Within ML-HSE06, IrAu₆Zn (space group P4/mmm, no. 123) is found to have a predicted Eg of 0.00 eV.

Ag₂RuO₂F₄ (space group C2/m, no. 12) was studied in ML-HSE06, where its predicted Eg equals 1.87 eV.

C₁₃H₈BrNO₃S (space group P1̄, no. 2) was studied in ML-HSE06, where its predicted Eg equals 3.39 eV.

Pt₂CrSn (space group I4/mmm, no. 139) was studied in ML-HSE06, where its predicted Eg equals 0.00 eV.

Within ML-HSE06, Ta₂B₂As (space group R3̄m, no. 166) is found to have a predicted Eg of 0.00 eV.

Within ML-HSE06, CsNpI6 (space group P-3m1) is found to have a predicted Eg of 0.60 eV.

Within ML-HSE06, B34H26O4 (space group P-1) is found to have a predicted Eg of 4.88 eV.

Within ML-HSE06, La₂TiP₂N₆ (space group R3̄m, no. 166) is found to have a predicted Eg of 1.89 eV.

Mg3As3N5 (space group P2/m) was studied in ML-DD-RSH-CAM with spin-orbit coupling, where its predicted Eg equals 2.28 eV.

Zr₄H₁₁C₁₂N₃O₉ (space group P1̄, no. 2) was studied in ML-G0W0 with spin-orbit coupling, where its predicted Eg equals 4.87 eV.

CsZnCrF6 (space group P312) was studied in ML-HSE06, where its predicted Eg equals 5.81 eV.

Within ML-HSE06, Sn₃Ti₄GeO₁₆ (space group P2/c, no. 13) is found to have a predicted Eg of 4.03 eV.

Within ML-HSE06, NpP₂BrO₈ (space group P1̄, no. 2) is found to have a predicted Eg of 1.65 eV.

La₁₁V₁₂O₃₆ (space group P1, no. 1) was studied in ML-HSE06, where its predicted Eg equals 1.45 eV.

RuHfS₃ (space group P2₁/m, no. 11) was studied in ML-HSE06, where its predicted Eg equals 0.47 eV.

Within ML-DD-RSH-CAM with spin-orbit coupling, ZrFe15P64 (space group C2) is found to have a predicted Eg of 1.05 eV.

CaCr4O7 (space group Pmn21) was studied in ML-HSE06, where its predicted Eg equals 3.66 eV.

Within ML-HSE06, Sr₂TeO₆H (space group P1, no. 1) is found to have a predicted Eg of 2.68 eV.

RbTl(SeO₄)₂ (space group P2₁/c, no. 14) was studied in ML-HSE06, where its predicted Eg equals 3.65 eV.

Within ML-HSE06, Li₂BaSnO₄ (space group P2₁/m, no. 11) is found to have a predicted Eg of 4.39 eV.

Ce₃ThO₈ (space group Pm3̄m, no. 221) was studied in ML-DD-RSH-CAM with spin-orbit coupling, where its predicted Eg equals 4.05 eV.

Within ML-HSE06, Sc₄SbTe₃ (space group Cmmm, no. 65) is found to have a predicted Eg of 0.00 eV.

Within ML-HSE06, CuHf₂O₅ (space group Cmcm, no. 63) is found to have a predicted Eg of 3.45 eV.

HgZn₄S₅ (space group I4̄, no. 82) was studied in ML-HSE06, where its predicted Eg equals 2.57 eV.

K₇Zr₈InNb₈Se₃₂ (space group P1, no. 1) was studied in ML-HSEsol, where its predicted Eg equals 0.77 eV.

Within ML-GW (G0W0 from r2SCAN), SrLa₂PtO₅ (space group P4/mbm, no. 127) is found to have a predicted Eg of 4.09 eV.

Within ML-HSE06, K₃FeH₈ (space group I4̄2m, no. 121) is found to have a predicted Eg of 3.69 eV.

HfSiSnGeO₈ (space group P1̄, no. 2) was studied in ML-HSE06, where its predicted Eg equals 4.78 eV.

ZnHg₂WN₄ (space group P4̄2m, no. 111) was studied in ML-HSE06, where its predicted Eg equals 1.22 eV.

Li7BiTe2 (space group Pnma) was studied in ML-HSE06 with spin-orbit coupling, where its predicted Eg equals 1.64 eV.

Within ML-HSE06, Al2AsP (space group R3m) is found to have a predicted Eg of 2.11 eV.

C₄H₁₂Si (space group Pnma, no. 62) was studied in ML-HSE06, where its predicted Eg equals 7.17 eV.